Read every value below as a machine-learned estimate of what the stated method would give, not as a calculation or measurement. Some random noise has been added.

What does ML-estimated r2SCAN give for the work of adhesion (energy per area to part the interface into relaxed surfaces, leaving the impurity where the energy is lower) of the Tl(0001)-on-O-ended delafossite-type PtCoO2(0001) interface carrying 5.6 N atoms per square nanometre (remark: not checked against measurements)? 0.04 J/m².
Method: ML-estimated r2SCAN+rVV10; property: impurity-modified work of separation; structure: La(111) on TiN(001) (rock salt structure) with 1.0e15 Cr atoms per square centimetre trapped beneath the film (remark: this method has passed no lab check, and failed one on pairs that react); value: 3.0 J/m2.
Evaluating the work of separation after relaxation for an overlayer of Cr(110) on anti-CdI2-type Ta2C(01-12) with 0.33 ML of H at the buried interface (remark: not checked against measurements) with ML-estimated r2SCAN gives about 3.3 J/m².
Our ML-estimated r2SCAN estimate of the relaxed adhesion energy (work per area to split the interface, minimized over which surface keeps the impurity) for Ag(001)/IrO2(100) (rutile structure) with Al at 0.40 monolayer coverage between film and substrate (remark: not checked against measurements) is 1.2 J/m².
Our ML-estimated r2SCAN+rVV10 estimate of the work of separation for an interface holding 8.2 atoms of Ti per square nanometre between Mo(110) and W2C(111) (ζ-Fe2N structure) (remark: this method has passed no lab check, and failed one on pairs that react) is about 4.8 J/m2.
For an overlayer of Pt(111) on fluorite-type CeO2(111) with H at a coverage of 0.15 ML at the buried interface (remark: this method failed a lab check: a work of adhesion's change between two substrates), the relaxed work of separation (impurity left on the energetically preferred surface) expected from ML-estimated r2SCAN+rVV10 is 1.1 J/m2.
The separation energy per unit area (after relaxation, impurity kept on the side that minimizes the energy) obtained with ML-estimated r2SCAN+rVV10 for the interface between Mo(110) and berlinite-type AlPO4(10-12) containing an amount of Mn equivalent to 0.44 ML (remark: this method failed a lab check: a work of adhesion's change between two substrates) is 1.5 J/m².
The short answer is that the ML-estimated r2SCAN+rVV10 film-substrate work of separation (including relaxation, with the impurity remaining on the surface where it is more stable) for the In(101)/VSi-ended A15-type V3Si(001) stack with 9.2 atoms/nm² of N between the layers (remark: this method has passed no lab check, and failed one on pairs that react) is 1.3 J/m2.
For reference, the ML-estimated r2SCAN relaxed adhesion energy (work per area to split the interface, minimized over which surface keeps the impurity) for the W(110)/TiSi-ended Ti5Si3(10-11) (Mn5Si3 structure) stack with a sheet density of 1.1e15 S atoms per cm² between the layers (remark: not checked against measurements) is 2.2 J/m2.
The ML-estimated r2SCAN data give the interfacial work of separation for Ag(001) on TiN(110) (rock salt structure) with 1.3e15 atoms/cm² of S where the two meet (remark: not checked against measurements) as 0.65 J/m².
If ML-estimated r2SCAN is used for Mo(110)/N-ended Ta2N(11-21) (ε-Fe2N structure) with B at a coverage of 0.62 ML between film and substrate (remark: not checked against measurements), the resulting separation energy per unit area (after relaxation, impurity kept on the side that minimizes the energy) is 2.67 J/m2.
With exchange and correlation described by ML-estimated r2SCAN+rVV10, the relaxed work of separation (cost per unit area of detaching the film, with the impurity on the more favourable face) for Ce(001) on Ta2C(01-11) (anti-CdI2 structure) with Zr at a coverage of 1/2 ML trapped beneath the film (remark: this method has passed no lab check, and failed one on pairs that react) is 2.79 J/m2.
What does ML-estimated r2SCAN+rVV10 give for the interfacial work of separation of the RuAl(110)-on-B-ended aluminium diboride-type ZrB2(0001) interface carrying O at 0.56 monolayer coverage (remark: this method has passed no lab check, and failed one on pairs that react)? 1.6 J/m².
Going by ML-estimated r2SCAN+rVV10, the interfacial work of separation for Sb(0001) on SrF2(111) (fluorite structure) with 1.12 ML of H between them (remark: this method failed a lab check: a work of adhesion's change between two substrates) should be 0.33 J/m².
If ML-estimated r2SCAN+rVV10 is used for Rh(001) on lithium niobate-type LiNbO3(11-20) with 1/3 ML of Cl between them (remark: this method failed a lab check: a work of adhesion's change between two substrates), the resulting relaxed film-substrate work of separation is about 0.3 J/m².
According to ML-estimated r2SCAN+rVV10, the relaxed work of separation (impurity left on the energetically preferred surface) for Ni2B(112) (CuAl2 structure) coated with Au(001), with C at a coverage of 0.40 ML at the boundary (remark: this method has passed no lab check, and failed one on pairs that react) equals 2.10 J/m2.
If you need the relaxed separation energy per unit area for the AgMg(110)-on-CuAl2-type W2B(101) interface carrying N impurities at 2.5e14 cm⁻² (remark: this method has passed no lab check, and failed one on pairs that react), ML-estimated r2SCAN+rVV10 gives 2.74 J/m2.
